Surrogate-model predictions for real and hypothetical materials (not calculations):

ML-r2SCAN run on non-crystalline silicon zirconium oxynitride (Si0.79Zr0.21O1.479N0.347) (remark: a learned potential made the glass) finished: static dielectric constant = 6.94
ML-r2SCAN run on non-crystalline In0.35Ga0.33Pb0.24Hf0.08O1.42 (remark: a learned potential made the glass) finished: static dielectric constant = 16.9
ML-r2SCAN run on amorphous Bi75In25 oxide (remark: a learned potential made the glass) finished: static dielectric constant = 22.9
ML-r2SCAN run on non-crystalline Hf0.68Y0.25Al0.07O1.84 (remark: a learned potential made the glass) finished: static dielectric constant = 18.6
ML-r2SCAN run on non-crystalline B0.63S0.26N0.11 (mass density 2.160 g cm⁻³) (remark: a learned potential made the glass) finished: static dielectric constant = 10.8
ML-r2SCAN run on amorphous Sb67As24Mg9 oxide (remark: a learned potential made the glass) finished: static dielectric constant = 13.4
ML-r2SCAN run on amorphous Se62Y38 oxide (remark: a learned potential made the glass) finished: static dielectric constant = 10.7
ML-r2SCAN run on non-crystalline Si0.69Al0.17Ge0.14O1.92 (remark: a learned potential made the glass) finished: static dielectric constant = 4.44